According to ML-r2SCAN+rVV10, NiSb2 (010) (Pnnm)/BeSe (111)A (F-43m), coincidence cell 3 (remark: this method failed a lab check) has a work of separation of 0.53 J/m². According to ML-r2SCAN+rVV10, MgB2 (10-11) (P6/mmm)/Bi2MgO6 (110) (P4_2/mnm) (remark: this method failed a lab check) has a work of separation of 5.56 J/m². At the ML-r2SCAN+rVV10 level, Im-3m Na(110) on R-3c CaCO3(0001) (remark: this method failed a lab check) shows a work of separation of 0.49 J/m². According to ML-r2SCAN+rVV10, Co2Al9 (101) (P2_1/c)/AlO2H (100) (Pnma) (remark: this method failed a lab check) has a work of separation of 0.64 J/m². At the ML-r2SCAN+rVV10 level, Zr (0001) (P6_3/mmc)/AlAsO4 (0001) (P3_121) (remark: this method failed a lab check) shows a work of separation of 3.99 J/m². At the ML-r2SCAN+rVV10 level, I4/mmm In(101) on Pm-3m YB6(111) (remark: this method failed a lab check) shows a work of separation of 0.98 J/m². According to ML-r2SCAN+rVV10, Sr3SnO (110) (Pm-3m)/ZnTe (110) (F-43m) (remark: this method failed a lab check) has a work of separation of 0.84 J/m². According to ML-r2SCAN+rVV10, P63mc ZnO(11-20) on P4/nmm WO3(001) (remark: this method failed a lab check) has a work of separation of 0.53 J/m². According to ML-r2SCAN+rVV10, P-4m2 InGaP2(100) [zincblende (110)] on Pn-3m Cu2O(110) (remark: this method failed a lab check) has a work of separation of 1.41 J/m². According to ML-r2SCAN+rVV10, Ag (111) (Fm-3m)/BaSrTi2O6 (100) (I4mm) [perovskite (110)] (remark: this method failed a lab check) has a work of separation of 0.76 J/m². At the ML-r2SCAN+rVV10 level, Zr3O (10-11) (R-3c)/AgAuF4 (100) (I4/mcm) (remark: this method failed a lab check) shows a work of separation of 6.09 J/m². According to ML-r2SCAN+rVV10, BeSiN2 (010) (Pna2_1)/CdTe (110) (F-43m) (remark: this method failed a lab check) has a work of separation of 0.54 J/m². According to ML-r2SCAN+rVV10, Pt3Te4 (0001) (R-3m)/LuNiSb (110) (F-43m) (remark: this method failed a lab check) has a work of separation of 1.25 J/m². At the ML-r2SCAN+rVV10 level, Ti2AlN (0001) (P6_3/mmc)/CuGaS2 (103) (I-42d) (remark: this method failed a lab check) shows a work of separation of 3.49 J/m². According to ML-r2SCAN+rVV10, TlAlF4 (001) (P4/mmm)/AlP (110) (F-43m), coincidence cell 2 (remark: this method failed a lab check) has a work of separation of 0.20 J/m². At the ML-r2SCAN+rVV10 level, Si3Ge (210) (P-4m2) [diamond structure (310)]/SrTiO3 (100) (Pm-3m) (remark: this method failed a lab check) shows a work of separation of 1.55 J/m². According to ML-r2SCAN+rVV10, Fm-3m NaF(100) on P-3m1 SnS2(0001) (remark: this method failed a lab check) has a work of separation of 0.22 J/m². At the ML-r2SCAN+rVV10 level, Ag2SO4 (001) (Fddd)/AgInSe2 (101) (I-42d) (remark: this method failed a lab check) shows a work of separation of 0.74 J/m². According to ML-r2SCAN+rVV10, AlNbO4 (110) (C2/m)/KCuO2 (110) (Cmcm) (remark: this method failed a lab check) has a work of separation of 0.78 J/m². According to ML-r2SCAN+rVV10, ThRh3 (100) (Pm-3m)/AlN (11-20) (P6_3mc), coincidence cell 2 (remark: this method failed a lab check) has a work of separation of 2.91 J/m². According to ML-r2SCAN+rVV10, Im-3m Mo(100) on P4/nmm BiOF(001) (remark: this method failed a lab check) has a work of separation of 1.29 J/m². At the ML-r2SCAN+rVV10 level, TiAlN2 (001) (P4/mmm) [rock salt (100)]/HfS2 (0001) (P-3m1) (remark: this method failed a lab check) shows a work of separation of 1.36 J/m². At the ML-r2SCAN+rVV10 level, NdN (100) (Fm-3m)/Cu2ZnSnS4 (001) (I-4), coincidence cell 2 (remark: this method failed a lab check) shows a work of separation of 1.55 J/m². According to ML-r2SCAN+rVV10, CuAu (101) (P4/mmm)/YPtSb (110) (F-43m) (remark: this method failed a lab check) has a work of separation of 2.13 J/m². According to ML-r2SCAN+rVV10, P6/mmm YCu5(0001) on I-42m Ag2BaGeS4(110) (remark: this method failed a lab check) has a work of separation of 1.67 J/m². According to ML-r2SCAN+rVV10, ZnP2 (001) (P4_32_12)/W5Si3 (101) (I4/mcm) (remark: this method failed a lab check) has a work of separation of 2.24 J/m². At the ML-r2SCAN+rVV10 level, ZnCr2O4 (111) (Fd-3m)/Bi2Te3 (0001) (R-3m) (remark: this method failed a lab check) shows a work of separation of 0.50 J/m². At the ML-r2SCAN+rVV10 level, P63/mmc Be(0001) on Pnma SrZnO2(001) (remark: this method failed a lab check) shows a work of separation of 1.70 J/m². At the ML-r2SCAN+rVV10 level, LiO (0001) (P6_3/mmc)/GeSb2Te4 (0001) (R-3m) (remark: this method failed a lab check) shows a work of separation of 0.33 J/m². According to ML-r2SCAN+rVV10, InGaAs2 (001) (P-4m2) [zincblende (100)]/ZrS3 (001) (P2_1/m) (remark: this method failed a lab check) has a work of separation of 0.31 J/m². According to ML-r2SCAN+rVV10, Pd (110) (Fm-3m)/Si3Ge (210) (P-4m2) [diamond structure (310)] (remark: this method failed a lab check) has a work of separation of 4.27 J/m². At the ML-r2SCAN+rVV10 level, Nb (110) (Im-3m)/MgAl2O4 (100) (Fd-3m) (remark: this method failed a lab check) shows a work of separation of 2.40 J/m².